F₁₂S₂Si (R3̄)
functional: ML-HSE06
estimated band gap with spin-orbit coupling: 7.15 eV

sodium iron carbide NaFeC (P2₁/c)
functional: ML-r2SCAN shifted to the HSE06 gap
birefringence at 589 nm: 1.21